Estimated by a model fitted to DFT

ML-predicted r2SCAN+rVV10 predicts that P-3m1 Pr2O2Se(01-11) on Pm-3m BaSnO3(100) has a work of separation (WoS) of 1.75 J m⁻².
ML-predicted r2SCAN+rVV10 predicts that orthorhombic YAlO<sub>3</sub>(100) deposited on orthorhombic Ca<sub>2</sub>Si(011) has a work of separation (WoS) of 1.38 J m⁻².
ML-predicted r2SCAN+rVV10 gives Fm-3m NiO(100) on I4/mmm XeF2(101) a work of separation (WoS) of 1.13 J m⁻².
ML-predicted r2SCAN+rVV10 gives cubic LuMg(100) deposited on cubic Mo<sub>3</sub>Ga(100) a work of separation (WoS) of 3.48 J m⁻².